Rough figures, taken from calculations and perturbed at random

{"formula": "α-Al2O3", "sg": "R-3c", "case": "F_O substitutional defect in the first coordination shell of C occupying one O site", "xc": "approximate HSE06", "transition level below conduction band (+1/0) [eV]": 5.2}
{"formula": "monoclinic HfO2", "sg": "P21/c", "case": "Al-on-Hf substitution and Zr on the Hf sublattice side by side", "xc": "approximate HSE06", "E_C − ε(0/-1) [eV]": 4.74}
{"formula": "zinc-blende InP", "sg": "F-43m", "case": "As on In's site", "xc": "approximate HSE06", "charge transition level (+1/0) below the conduction band minimum [eV]": 0.23}
{"formula": "HfZrO4", "sg": "Pc", "case": "nearest-neighbour configuration of Sc occupying one Hf site and one F atom in place of a host O atom, an ordered alloy", "xc": "approximate HSE06", "transition level below conduction band (+1/0) [eV]": 5.01}